Properties predicted by machine learning (not first-principles results):

[ML-r2SCAN+rVV10] VB(111) (CrB structure)–Ni(001) interface (remark: this method failed a lab check): W_sep = 5.09 J m-2
[ML-r2SCAN+rVV10] CeO₂(110) (fluorite structure)–Pt(111) interface (remark: this method failed a lab check): W_sep = 1.35 J m-2
[ML-r2SCAN+rVV10] RuAl(110) on YOF(0001) (rhombohedral oxyfluoride structure) (remark: this method failed a lab check): W_sep = 0.48 J m-2
[ML-r2SCAN+rVV10] Li(110) on GaPO4(01−12) (berlinite structure) (remark: this method failed a lab check): W_sep = 2.05 J m-2
[ML-r2SCAN+rVV10] Zn(0001) on LiCl(001) (rock salt structure) (remark: this method failed a lab check): W_sep = 0.28 J m-2
[ML-r2SCAN+rVV10] N-ended Ti₃AlN(001) (antiperovskite structure)–CuZn(110) interface (remark: this method failed a lab check): W_sep = 2.44 J m-2
[ML-r2SCAN+rVV10] YOF(0001) (rhombohedral oxyfluoride structure)–Tl(0001) interface (remark: this method failed a lab check): W_sep = 0.32 J m-2
[ML-r2SCAN+rVV10] CoAl(110) on B-ended HfB2(0001) (aluminium diboride structure) (remark: this method failed a lab check): W_sep = 4.61 J m-2
[ML-r2SCAN+rVV10] LaScO₃(100) (orthorhombic perovskite structure)–Mo(110) interface (remark: this method failed a lab check): W_sep = 1.97 J m-2
[ML-r2SCAN+rVV10] Ti-ended Ti₂AlC(0001) (211 MAX structure)–Co(0001) interface (remark: this method failed a lab check): W_sep = 5.10 J m-2
[ML-r2SCAN+rVV10] Mg-ended KMgF₃(001) (cubic perovskite structure)–Au(111) interface (remark: this method failed a lab check): W_sep = 0.48 J m-2
[ML-r2SCAN+rVV10] Ni(001) on NiGe(210) (MnP structure) (remark: this method failed a lab check): W_sep = 3.33 J m-2
[ML-r2SCAN+rVV10] Si-ended W₅Si₃(110) (W5Si3 structure)–Cu₃Au(111) interface (remark: this method failed a lab check): W_sep = 2.74 J m-2
[ML-r2SCAN+rVV10] Ga-ended Ti₂GaC(0001) (211 MAX structure)–Fe(110) interface (remark: this method failed a lab check): W_sep = 3.85 J m-2
[ML-r2SCAN+rVV10] AlF₃(112̄0) (rhombohedral trifluoride structure)–Au(111) interface (remark: this method failed a lab check): W_sep = 0.25 J m-2
[ML-r2SCAN+rVV10] NbSi₂(112̄1) (C40 structure)–Ca(001) interface (remark: this method failed a lab check): W_sep = 1.88 J m-2
[ML-r2SCAN+rVV10] ZrSi(210) (FeB structure)–TiAl(101) interface (remark: this method failed a lab check): W_sep = 2.97 J m-2
[ML-r2SCAN+rVV10] NaTaO₃(001) (orthorhombic perovskite structure)–TiAl(101) interface (remark: this method failed a lab check): W_sep = 1.79 J m-2
[ML-r2SCAN+rVV10] Ir(111) on Mo2C(101) (ζ-Fe2N structure) (remark: this method failed a lab check): W_sep = 4.45 J m-2
[ML-r2SCAN+rVV10] Ti-ended Ti₅Si₃(0001) (Mn5Si3 structure)–Sb(0001) interface (remark: this method failed a lab check): W_sep = 1.94 J m-2
[ML-r2SCAN+rVV10] Na(110) on Al2O3(100) (β-gallia structure) (remark: this method failed a lab check): W_sep = 0.30 J m-2
[ML-r2SCAN+rVV10] NiSi(111) (MnP structure)–Tl(0001) interface (remark: this method failed a lab check): W_sep = 1.47 J m-2
[ML-r2SCAN+rVV10] Ta₂O₅(100) (B-type pentoxide structure)–Sn(100) interface (remark: this method failed a lab check): W_sep = 0.46 J m-2
[ML-r2SCAN+rVV10] PdCoO₂(011̄2) (delafossite structure)–Cu₃Au(111) interface (remark: this method failed a lab check): W_sep = 1.92 J m-2